Estimates for ideal, clean interfaces

| crystal | method | remark | ideal work of separation [J/m²] |
|---|---|---|---|
| P6₃/mmc CuScO₂(101̄0) on top of Pnma SrZnO₂(001) | ML-predicted r2SCAN+rVV10 | - | 1.97 |
| I4₁md TaP(101) on top of P6₃/mmc Hf(101̄1) | ML-predicted r2SCAN+rVV10 | - | 5.21 |
| I4/mmm ZrH2(112) on Fm-3m TaC(100) | ML-predicted r2SCAN+rVV10 | - | 2.15 |
| P2₁/c LaTaO₄(001) on top of F4̄3m ZnS(110) | ML-predicted r2SCAN+rVV10 | - | 0.86 |
| Pbcn Rh₂O₃(100) on top of 4H SiC(112̄0) | ML-predicted r2SCAN+rVV10 | - | 4.15 |
| Pbam Ru₅Si₃(110) on top of Cmce BaB₂Se₆(001) | ML-predicted r2SCAN+rVV10 | this method failed a lab check: work of separation | 1.65 |
| Fm3̄m KBr(100) on top of P4̄m2 InGaAs₂(100) [zincblende (110)] | ML-predicted r2SCAN+rVV10 | - | 0.24 |
| P6₃/mmc Hf(0001) on top of Pnma LaGaO₃(100) | ML-predicted r2SCAN+rVV10 | this method failed a lab check: work of separation | 3.52 |
| Pm3̄m ZrRu(100) on top of Fm3̄m Na₂O(110) | ML-predicted r2SCAN+rVV10 | this method failed a lab check: work of separation | 1.97 |
| Pm-3m VTc(110) on Pnma BaCu2Se2(100) | ML-predicted r2SCAN+rVV10 | this method failed a lab check: work of separation | 2.74 |
| P6₃/mmc Co(0001) on top of Pa3̄ MgSe₂(100) | ML-predicted r2SCAN+rVV10 | this method failed a lab check: work of separation | 1.62 |
| Fm3̄m Ca(111) on top of P6/mmm TaB₂(0001) | ML-predicted r2SCAN+rVV10 | - | 2.9 |